Estimated by a model fitted to DFT

| formula | symmetry | system | functional | result |
|---|---|---|---|---|
| wurtzite AlN | P63mc | Te on N's site next to a vacancy of Al | ML-HSE06 | neutral binding energy 8.11 eV |
| α-Al2O3 | - | B_Al substitutional defect with Se occupying one O site as its nearest neighbour | ML-estimated HSE06 | binding energy (positive if they attract) (B_Al(0) + Se_O(+1) → B_Al–Se_O(+1)) 1.38 eV |
| hexagonal La2O3 | P-3m1 | Sr replacing a La atom beside a F atom occupying an O site | estimated HSE06 | pair binding energy (F_O(-1) + Sr_La(-1) → F_O–Sr_La(-2)) 0.09 eV |
| diamond cubic Si | Fd-3m | nearest-neighbor pair of Te in place of one Si atom and substitutional Sc on the Si sublattice | ML-estimated HSE06 | binding energy associated with Sc_Si(-1) + Te_Si(+1) → Sc_Si–Te_Si(0) 1.2 eV |
| rutile SnO2 | P42/mnm | S in place of one O atom paired with interstitial Cu | surrogate HSE06 | binding energy of the complex formed via S_O(+4) + Cu_i(+2) → S_O–Cu_i(+6) -1.98 eV |
| diamond (C) | - | interstitial Cu atom paired with interstitial Cu at nearest-neighbour distance | ML-predicted HSE06 | binding energy associated with Cu_i(0) + Cu_i(+1) → Cu_i–Cu_i(+1) 0.86 eV |
| litharge-type SnO | - | B on Sn's site next to Cl on O's site | estimated HSE06 | pair binding energy at total charge +1 0.52 eV |
| wurtzite BeO | - | B atom occupying a Be site paired with a Cu atom at an interstitial site | estimated HSE06 | binding energy (positive if they attract) (between neutral defects) 3.79 eV |
| zinc-blende InP | - | complex of As in place of one In atom and F replacing a P atom | ML-estimated HSE06 | stabilization energy of the pair in As_In(0) + F_P(0) → As_In–F_P(0) 1.53 eV |
| HfZrO4 | Pc | Sr on Hf's site next to interstitial Na, an ordered alloy | ML-HSE06 | complex binding energy for total charge +2 0.14 eV |
| alpha-quartz SiO2 | - | complex of substitutional Ba on the Si sublattice and Nb replacing a Si atom | estimated HSE06 | energy lowering upon pairing, Ba_Si(-1) + Nb_Si(+1) → Ba_Si–Nb_Si(0) 1.77 eV |
| zinc-blende AlAs | F-43m | W_Al-H_i complex | surrogate HSE06 | binding energy for E_F pinned at mid-gap 1.04 eV |
| wurtzite ZnO | - | Zr on the Zn site next to interstitial Zn | ML-predicted HSE06 | complex binding energy with E_F at the valence band's top -1.74 eV |
| 4H-SiC | - | Li_C substitution beside F in place of one C atom | surrogate HSE06 | neutral binding energy 4.81 eV |
| monoclinic ZrO2 | - | complex of Hf on the Zr site and a W_Zr substitution | ML-estimated HSE06 | complex binding energy, Hf_Zr(0) + W_Zr(+1) → Hf_Zr–W_Zr(+1) 0.03 eV |
| cubic GaP | - | lithium replacing a gallium atom beside indium at a gallium site | surrogate HSE06 | binding energy for In_Ga(0) + Li_Ga(0) → In_Ga–Li_Ga(0) 0.1 eV |
| rock-salt MgO | - | complex of a Sn_Mg substitution and interstitial H | ML-predicted HSE06 | fixed-charge binding energy for Sn_Mg(+2) + H_i(+1) → Sn_Mg–H_i(+3) -0.87 eV |
| monoclinic HfO2 | - | complex of a N_O substitution and substitutional nitrogen on the oxygen sublattice | ML-HSE06 | binding energy of the +1 complex 2.34 eV |
| zinc-blende ZnTe | - | As on Zn's site next to interstitial Na | ML-estimated HSE06 | complex binding energy, As_Zn(-1) + Na_i(+1) → As_Zn–Na_i(0) 0.66 eV |
| monoclinic Ga2O3 | - | Mo on the Ga sublattice directly beside a vacancy on the Ga sublattice | ML-predicted HSE06 | binding energy (attraction positive) for Mo_Ga(+2) + v_Ga(-1) → Mo_Ga–v_Ga(+1) 2.12 eV |
| InGaZnO4 | P2/m | Na at a site normally held by In directly beside a single Hf atom replacing Ga, an ordered alloy | ML-predicted HSE06 | binding energy (positive if they attract) (Hf_Ga(+1) + Na_In(-1) → Hf_Ga–Na_In(0)) 0.5 eV |
| anatase TiO2 | - | complex of C at an O site and a H interstitial | ML-predicted HSE06 | association energy for C_O(+4) + H_i(+1) → C_O–H_i(+5) 0.03 eV |
| bixbyite In2O3 | - | Br_O-Te_O pair | ML-predicted HSE06 | binding energy (positive if they attract) (Br_O(+1) + Te_O(+6) → Br_O–Te_O(+7)) -1.3 eV |
| fluorite CeO2 | - | Zn replacing a Ce atom beside C in place of one Ce atom | estimated HSE06 | association energy for C_Ce(+3) + Zn_Ce(+1) → C_Ce–Zn_Ce(+4) 0.95 eV |
| sinoite (Si2N2O) | - | 1NN complex of Sr at a site normally held by Si with substitutional Cu on the Si site | estimated HSE06 | pair binding energy at total charge -2 0.66 eV |
| zinc-blende BAs | - | Cl on As's site next to Hf on B's site | estimated HSE06 | binding energy (positive if they attract) (Cl_As(0) + Hf_B(+1) → Cl_As–Hf_B(+1)) 1.01 eV |
| bulk 2H-MoS2 | - | Ga substituting for Mo as a nearest neighbour of a single Se atom replacing S | surrogate HSE06 | binding energy at E_F = the conduction band's bottom -0.02 eV |
| beta-Si3N4 | - | complex of substitutional Ga on the N sublattice and S in place of one N atom | surrogate HSE06 | binding energy, neutral complex from neutral partners 1.72 eV |
| zircon-type HfSiO4 | - | S substituting for O in the first coordination shell of one C atom in place of a host Hf atom | surrogate HSE06 | pair binding energy (C_Hf(0) + S_O(0) → C_Hf–S_O(0)) 2.43 eV |
| cuprite (Cu2O) | - | sodium atom occupying a copper site next to a niobium atom occupying a copper site | ML-HSE06 | pair binding energy at total charge +1 0.23 eV |
| bulk 2H-WSe2 | - | Cd on W's site next to a vacancy of Se | ML-estimated HSE06 | energy lowering upon pairing, Cd_W(-1) + v_Se(0) → Cd_W–v_Se(-1) 1.13 eV |
| fluorite CaF2 | - | substitutional sulfur on the fluorine sublattice paired with an extra, interstitial calcium atom | ML-estimated HSE06 | binding energy (positive if they attract) (between neutral defects) 5.36 eV |